Rough figures, taken from calculations and perturbed at random

Co (cobalt metal) (P6_3/mmc), diffusion of the Ge_Co-V_Co complex, hcp by approximate r2SCAN => E_m (3D) 0.79 eV